# Neural-network predictions (not calculations)

[ML-DFT-r2SCAN] KBF₄ (space group No. 137): widest phononic band gap = 237 cm^-1
[ML-r2SCAN+U] PdCoF₆ (space group No. 148): widest phononic band gap = 106 cm^-1
[ML-r2SCAN+rVV10] PoOF2 (space group P21): widest phononic band gap = 43 cm^-1
[ML-DFT-r2SCAN] MnSmAsO (space group No. 129): widest phononic band gap = 42 cm^-1
[ML-DFT-r2SCAN] Mn3Si (space group Pm-3m): widest phononic band gap = 5 cm^-1
[ML-DFT-r2SCAN] CrBiO₄F (space group No. 12): widest phononic band gap = 342 cm^-1
[ML-r2SCAN+rVV10] AlScBa₂Se₅ (space group No. 36): widest phononic band gap = 64 cm^-1
[ML-r2SCAN+U] FeGeO₂ (space group No. 1): widest phononic band gap = 22 cm^-1
[ML-r2SCAN+U] NiAs₂O₆ (space group No. 15): widest phononic band gap = 132 cm^-1
[ML-r2SCAN+rVV10] SSiF2 (space group P21): widest phononic band gap = 157 cm^-1
[ML-DFT-r2SCAN] PtPd₂Ca (space group No. 225): widest phononic band gap = 26 cm^-1
[ML-DFT-r2SCAN] AlK₇F₁₀ (space group No. 5): widest phononic band gap = 79 cm^-1
[ML-DFT-r2SCAN] K₂GeF₆ (space group No. 62): widest phononic band gap = 89 cm^-1
[ML-DFT-r2SCAN] Lu₄SrBa₃O₁₁ (space group No. 161): widest phononic band gap = 90 cm^-1
[ML-r2SCAN+U] ZrRaO₃ (space group No. 185): widest phononic band gap = 26 cm^-1
[ML-r2SCAN+rVV10] ZnCa₂SbN (space group No. 11): widest phononic band gap = 193 cm^-1
[ML-r2SCAN+rVV10] Ac₂Ca₁₀As₄Se₂O₅ (space group No. 2): widest phononic band gap = 15 cm^-1
[ML-DFT-r2SCAN] Na₃F₈ (space group No. 14): widest phononic band gap = 110 cm^-1
[ML-DFT-r2SCAN] Pb₄IrMoReTiO₁₂ (space group No. 12): widest phononic band gap = 74 cm^-1
[ML-DFT-r2SCAN] YSmS₃ (space group No. 62): widest phononic band gap = 2 cm^-1
[ML-DFT-r2SCAN] Sr₃Ti₉At₂Au₂ (space group No. 156): widest phononic band gap = 11 cm^-1
[ML-r2SCAN+U] ZrFeSbO₆ (space group No. 102): widest phononic band gap = 18 cm^-1
[ML-r2SCAN+U] Tc₂CoSr₄O₁₂ (space group No. 131): widest phononic band gap = 58 cm^-1